# Approximate values from a learned model for materials that may not exist (not simulated directly)

ML-r²SCAN+rVV10 run on RbEuI3 (Pnma), (010) surface, from the bulk band edges finished: electron affinity χ = 1.88 eV
ML-r²SCAN run on manganese diselenide (C2/m), (010) slab, from the bulk band edges finished: electron affinity χ = 5.36 eV
ML-r²SCAN run on LiMoSbO6 (Pbcn), (010) slab, from the bulk band edges finished: electron affinity χ = 5.44 eV
ML-r²SCAN run on Ta2O5 (C2/c), (001) surface, from the bulk band edges finished: electron affinity χ = 4.68 eV
ML-r²SCAN+U run on SrCo2(VO4)2 (P-1), (001) slab, from the bulk band edges finished: electron affinity χ = 2.80 eV
ML-r²SCAN run on La2Tb2TeSe2N2 (P-4), (110) slab, from the bulk band edges (remark: 4f levels left out) finished: electron affinity χ = 2.97 eV
ML-HSE run on Zn2Sb2O7 (P-1), (001) slab, from the bulk band edges finished: electron affinity χ = 5.46 eV
ML-HSE run on Zn2MoO5 (P21/c), (10-2) slab, from the bulk band edges finished: electron affinity χ = 3.68 eV